Machine-learning estimates, not calculations

We ran ML-estimated r2SCAN+rVV10 on a tetragonal Ta₂Si(211)/cubic TaC(100) stack and found that its work per unit area to separate the interface into two free surfaces is 2.94 J m⁻². When an orthorhombic BaPd(010)/tetragonal MoSi₂(001) stack is calculated with ML-estimated r2SCAN+rVV10, the work per unit area to separate the interface into two free surfaces is 1.58 J m⁻². When a bcc Li(111)/rhombohedral Al₄C₃(0001) stack is calculated with ML-estimated r2SCAN+rVV10 (remark: this method failed a lab check: work of separation), the work per unit area to separate the interface into two free surfaces is 0.99 J m⁻². When a MoSi2-type TaNi₂(001)/aragonite-type LaBO₃(101) stack is calculated with ML-estimated r2SCAN+rVV10 (remark: this method failed a lab check: work of separation), the work per unit area to separate the interface into two free surfaces is 1.1 J m⁻². When a wurtz-stannite AgCd₂GaS₄(110)/trigonal Tm₂O₂S(0001) stack is calculated with ML-estimated r2SCAN+rVV10, the work per unit area to separate the interface into two free surfaces is 0.49 J m⁻². We ran ML-estimated r2SCAN+rVV10 on a cubic LaNi₂(110)/orthorhombic antiperovskite Sr₃SiO(100) stack (remark: this method failed a lab check: work of separation) and found that its work per unit area to separate the interface into two free surfaces is 1.55 J m⁻². When P42/mnm RuO2(100) on I4/mmm TiGa3(001) is calculated with ML-estimated r2SCAN+rVV10, the work per unit area to separate the interface into two free surfaces is 3.76 J m⁻². We ran ML-estimated r2SCAN+rVV10 on a cubic Mo₃Si(110)/monoclinic TaS₃(101̄) stack and found that its work per unit area to separate the interface into two free surfaces is 2.54 J m⁻². When P4/mmm FePd(101) on P42/mnm MgTa2O6(101) is calculated with ML-estimated r2SCAN+rVV10 (remark: this method failed a lab check: work of separation), the work per unit area to separate the interface into two free surfaces is 1.08 J m⁻². We ran ML-estimated r2SCAN+rVV10 on a hexagonal ZrB₂(101̄1)/rhombohedral PdCoO₂(0001) stack and found that its work per unit area to separate the interface into two free surfaces is 4.78 J m⁻². We ran ML-estimated r2SCAN+rVV10 on I4/m Hf5Te4(110) on I4/mcm Ba3SiO5(001) (remark: this method failed a lab check: work of separation) and found that its work per unit area to separate the interface into two free surfaces is 1.26 J m⁻². We ran ML-estimated r2SCAN+rVV10 on a hexagonal NbB₂(101̄1)/orthorhombic CoGe₂(110) stack and found that its work per unit area to separate the interface into two free surfaces is 2.85 J m⁻². We ran ML-estimated r2SCAN+rVV10 on an orthorhombic CaH₂(001)/trigonal Sm₂O₂S(0001) stack and found that its work per unit area to separate the interface into two free surfaces is 1.08 J m⁻². When a rhombohedral LiRhO₂(0001)/tetragonal HgI₂(001) stack is calculated with ML-estimated r2SCAN+rVV10, the work per unit area to separate the interface into two free surfaces is 0.43 J m⁻². When a Tl(0001) coating on MgTiO₃(101̄4) is calculated with ML-estimated r2SCAN+rVV10 (remark: this method failed a lab check: a work of adhesion's change between two substrates), the reversible work per unit area to separate the interface into two free surfaces is 0.51 J m⁻². When a hexagonal AuSn(0001)/rhombohedral B(101̄1) stack is calculated with ML-estimated r2SCAN+rVV10 (remark: this method failed a lab check: work of separation), the work per unit area to separate the interface into two free surfaces is 2.69 J m⁻². When a cubic TiIr₃(100)/tetragonal Ba₂CaWO₆(001) stack is calculated with ML-estimated r2SCAN+rVV10 (remark: this method failed a lab check: work of separation), the work per unit area to separate the interface into two free surfaces is 2.07 J m⁻². We ran ML-estimated r2SCAN+rVV10 on a cubic LaCd(111)/hexagonal La₁₀Si₈O₃(101̄0) stack and found that its work per unit area to separate the interface into two free surfaces is 1.76 J m⁻². We ran ML-estimated r2SCAN+rVV10 on a marcasite-type NiSb₂(010)/tetragonal SrWO₄(101) stack (remark: this method failed a lab check: work of separation) and found that its work per unit area to separate the interface into two free surfaces is 0.39 J m⁻². We ran ML-estimated r2SCAN+rVV10 on a tetragonal Co₂B(110)/hexagonal Hf(0001) stack and found that its work per unit area to separate the interface into two free surfaces is 5.08 J m⁻². When a B20 PdGa(110)/cubic SrTe(100) stack is calculated with ML-estimated r2SCAN+rVV10 (remark: this method failed a lab check: work of separation), the work per unit area to separate the interface into two free surfaces is 1.03 J m⁻². We ran ML-estimated r2SCAN+rVV10 on a monoclinic Co₂Al₉(101)/hexagonal GaN(0001)B stack (remark: this method failed a lab check: work of separation) and found that its work per unit area to separate the interface into two free surfaces is 3.05 J m⁻². When a cubic Fe(110)/fcc Pd(111) stack is calculated with ML-estimated r2SCAN+rVV10, the work per unit area to separate the interface into two free surfaces is 4.4 J m⁻². When a hexagonal Ti(0001)/rhombohedral RbTbSe₂(101̄4) stack is calculated with ML-estimated r2SCAN+rVV10 (remark: this method failed a lab check: work of separation), the work per unit area to separate the interface into two free surfaces is 1.5 J m⁻².